Estimates from a network trained on simulations for possibly hypothetical materials:

compound & symmetry & system & theory & remark & result \\
\hline
CaSnSe$_2$ & R$\bar{3}$m, rhombohedral & - & ML-hybrid DFT (HSE06) & - & total (electronic + ionic) dielectric constant 66 \\
YCu$_3$Ga$_2$ & P6/mmm, hexagonal & - & ML-DFT (r2SCAN) & without LO-TO splitting & highest-frequency Γ mode without LO–TO splitting 251 cm⁻¹ \\
RbBiF$_4$ & Ama2, orthorhombic & - & ML-DFT (r2SCAN) & - & heat of formation -2.77 eV/atom \\
Zn$_2$MgB$_2$N$_4$ & R$\bar{3}$m, rhombohedral & (10$\bar{1}$1)-oriented surface & ML-DFT (r2SCAN) & - & ionisation energy 4.62 eV \\